Surrogate-model predictions

According to ML-estimated hybrid DFT (HSE06), the vacancy–selenium complex (Vac_O–Se_O) in m-O₂Zr has a binding energy (positive if they attract) (Fermi level at the host's own trapped hole's level) of -0.64 eV. According to surrogate DFT (r2SCAN), interstitial germanium diffusion in TeZn (singly positive) has a migration barrier of 0.58 eV. At the ML-estimated hybrid DFT (HSE06) level, the sodium–beryllium complex (Naᵢ–Be_Si) in β-CSi (remark: shallow levels aren't counted) shows a transition level above valence band (0/-1) of 0.6 eV. At the ML-predicted hybrid DFT (HSE06) level, C on Si's site next to N on Si's site in zinc-blende SiGe [F-43m] (an ordered alloy) shows a binding energy (positive if they attract) (Fermi level at mid-gap) of 0.17 eV.